These calculated values have been blurred a little, so none is exact

| Formula | Space group | System | Theory | Remark | Result |
|---|---|---|---|---|---|
| cubic CaF2 | - | lanthanum–vacancy defect pair (LaCa–VCa) | approximate HSE06 | the host may rearrange around La_Ca–v_Ca(+2); a lower state of La_Ca–v_Ca(+2) may be missing; the host may rearrange around v_Ca(+1); a lower state of v_Ca(+1) may be missing | E_bind for La_Ca (q = +1) + V_Ca (q = +1) → (La_Ca-V_Ca) (q = +2) (> 0 is attractive) -0.41 eV |
| zinc-blende AlAs | F-43m | Si on Al's site next to Si on Al's site | approximate HSE06 | - | E_bind for neutral pair from neutral constituents (> 0 is attractive) 0.25 eV |
| monoclinic ZrO2 | - | vacancy–vacancy defect pair (VO–VO) | approximate HSE06 | - | E_bind for V_O (q = +2) + V_O (q = +2) → (V_O-V_O) (q = +4) (> 0 is attractive) -0.38 eV |
| CuAu-I ordered In0.5Ga0.5As | - | silicon–tin defect pair (SiGa–SnIn), an ordered alloy | approximate HSE06 | - | E_bind for Fermi level in the middle of the gap (> 0 is attractive) -0.34 eV |